AgMnBO3 (space group P-6, No. 174) by ML-r2SCAN+U → elastic constant (C13) 79 GPa
Ba2Mg12Ga7 (space group I-4, No. 82) by ML-r2SCAN → elastic constant (C13) 24 GPa
Ba2Co2O5 (space group Cm) by ML-r2SCAN+U → elastic constant (C13) 51 GPa
Y4ZnSeO2 (space group P2/m, No. 10) by ML-r2SCAN → elastic constant (C13) 62 GPa
Zr2NbPd (space group P4/mmm, No. 123) by ML-r2SCAN → elastic constant (C13) 109 GPa
Ga4AuPt3 (space group P4/mmm) by ML-r2SCAN → elastic constant (C13) 138 GPa
PtZr4Zn3 (space group P4/mmm, No. 123) by ML-r2SCAN → elastic constant (C13) 113 GPa
Ba7Mg3Fe7Ag5Sn7 (space group R3m) by ML-r2SCAN → elastic constant (C13) 24 GPa
AlSi2Te4W3 (space group Pm) by ML-r2SCAN → elastic constant (C13) 21 GPa
CaY2Sc3Ga4 (space group P4/mbm, No. 127) by ML-r2SCAN → elastic constant (C13) 47 GPa
CoAl6Pb2 (space group P4/mmm, No. 123) by ML-r2SCAN → elastic constant (C13) 46 GPa
Ca2Y10Ta3In9 (space group I4/mmm) by ML-r2SCAN → elastic constant (C13) 40 GPa
YLa2Cu4 (space group I4/mmm, No. 139) by ML-r2SCAN → elastic constant (C13) 46 GPa
SrTi2AlGa4Pd (space group R-3, No. 148) by ML-r2SCAN → elastic constant (C13) 46 GPa
ordered Hf3Zn3Ga2AgSn1.5Ge0.5 (space group I4mm, No. 107) by ML-r2SCAN → elastic constant (C13) 76 GPa
Li2PS5 (space group P1) by ML-r2SCAN+rVV10 → elastic constant (C13) 12 GPa